Approximate values from a learned model for materials that may not exist.

Crystal & Space group & Method & Remark & Result \\
\hline
β-In$_{0.5}$Ga$_{1.5}$O$_3$–β-Al$_{0.75}$Ga$_{1.25}$O$_3$ heterointerface on a ($\bar{2}$01) β-Al$_{1.5}$In$_{0.25}$Ga$_{0.25}$O$_3$ substrate & - & an ML model of a dielectric-dependent hybrid+SOC & this method failed a lab check & conduction band discontinuity ΔE$_c$ (positive if higher in β-Al$_{0.75}$Ga$_{1.25}$O$_3$) 0.85 eV \\
film of NiAl (110) [Pm$\bar{3}$m] on MgF$_2$ (100) [P4$_2$/mnm] & - & ML-r²SCAN+rVV10 with HSE06 band edges & this method failed a lab check & electron injection barrier 2.68 eV \\
orthorhombic Al$_3$Ni & Pmmn & ML-DFT (r2SCAN) & - & estimated energy gap 0.00 eV \\
cubic In$_4$RhAg (331) & F$\bar{4}$3m & ML-r²SCAN+rVV10 & - & surface energy per unit area 0.94 J/m2 \\